Properties predicted by machine learning (not calculations).

ML-r²SCAN+rVV10 run on B2 SmRh(110) on cubic C(110), fit 4 (remark: this method failed a lab check) finished: work of separation (WoS) = 3.75 J/m2
ML-r²SCAN+D4 run on W2TeSe3 (space group Cmce), (001) surface finished: ionization energy = 5.13 eV
ML-r2SCAN run on melt-quenched amorphous Al18.2Ta8.7Hf8O65.1 (remark: a learned potential made the glass) finished: low-frequency dielectric constant = 13.4
ML-r2SCAN run on Pd4InSi (space group Pnma) finished: plasma energy ħω_p = 4.54 eV
ML-r2SCAN run on kesterite-type Cu2ZnSiSe4, temperature: 300 finished: isotope-pure κph at T = 300 K, averaged over directions (BTE, r2SCAN) = 5.1 W m-1 K-1
ML-r2SCAN run on HfAlIn2Ga16 (space group No. 1) finished: r2SCAN plasma frequency = 4.67 eV
ML-r²SCAN+rVV10 run on Al3SiTe2 (space group No. 160) finished: estimated energy band gap = 0.00 eV
ML-r²SCAN+rVV10 with HSE06 band edges run on cubic ZrOS(110)/cubic antiperovskite K3OI(110) finished: valence band step from K3OI to ZrOS = -2.23 eV
ML-r2SCAN run on YAl4Ge2 (space group No. 58) finished: plasma energy ħω_p = 4.57 eV
ML-r2SCAN run on Ti4VNb5 (space group No. 123) finished: estimated energy band gap = 0.00 eV
ML-r²SCANh run on Be2SnSiP4 (space group No. 82) finished: high-frequency dielectric constant = 8.9
ML-r²SCAN+rVV10 run on Y3Be2GaO8 (space group I-4) finished: estimated energy band gap = 4.84 eV
ML-r²SCAN+rVV10 run on Mg2AgSb2AuF15 (space group No. 173) (remark: without LO-TO splitting) finished: highest-frequency Γ mode without LO–TO splitting = 624 cm-1
ML-r2SCAN run on BaRuP(001) (space group No. 129) finished: WF = 2.63 eV
ML-HSE06 run on B14H8CuAs4S2 (space group No. 15) finished: estimated energy band gap = 2.73 eV
ML-r²SCAN+rVV10 run on cubic MgAg(100) on monoclinic Ni5Ge3(001) (remark: this method failed a lab check) finished: work of separation (WoS) = 2.65 J/m2
ML-r²SCAN+rVV10 with HSE06 band edges run on monolayer ZrSe2/TaC(100) (remark: this method failed a lab check) finished: barrier height ΦBn = 0.23 eV
ML-r2SCAN run on Ag3NiPd (space group P21/m) finished: modulus of rigidity (G) = 37.9 GPa
ML-HSE06 on a learned potential's paths run on NaSr2Be2P3 (space group Fmm2), Be migration by the vacancy mechanism, charge: 2, path: the easiest finished: barrier height for migration = 1.55 eV
ML-r2SCAN run on TiW(111) (space group No. 59) finished: WF = 4.16 eV
an ML model of a dielectric-dependent hybrid + spin-orbit coupling run on junction between PbTixGe1−xO3 (x = 0.25) and CaSnO3 on a (001) PbTiO3 substrate (remark: this method failed a lab check) finished: valence band step from CaSnO3 to PbTi0.25Ge0.75O3 = 1.59 eV
ML-r2SCAN run on Ta3ZnGa3 (space group No. 63) finished: K0 = 175 GPa
ML-r2SCAN run on La2Te2P2SO15 (space group P21/m) finished: effective mass of electrons = 4.0 mₑ
ML-r2SCAN run on Sn2ScRuO6 (space group No. 14) finished: K0 = 167 GPa